{"compound": "lithium yttrium sulfide Li₃YS₃", "space_group": "R3̄", "method": "ML-HSE06", "estimated band gap [eV]": 3.9}
{"compound": "magnesium selenide", "space_group": "Pnnm", "method": "ML-r2SCAN+rVV10", "formation enthalpy [eV/atom]": -1.4}